Estimates for ideal, clean interfaces

Task: estimate the estimated r2SCAN+rVV10 result for the hexagonal Cd (0001)/tetragonal Ta2Se (001) interface.
Answer: interfacial work of separation 0.6 J m⁻²

Task: estimate the estimated r2SCAN+rVV10 result for the hexagonal NbGe2 (0001)/TaN (11-20) [P-6m2] interface.
Answer: interfacial work of separation 3.5 J m⁻²

Q: What does estimated r2SCAN+rVV10 give for the cubic PtSn2 (110)/tetragonal SrGa4 (112) interface?
A: The interfacial work of separation is 1.2 J m⁻².

Q: What does estimated r2SCAN+rVV10 give for the hexagonal Ti3Al (0001)/cubic YZn (111) interface?
A: The interfacial work of separation is 2.9 J m⁻².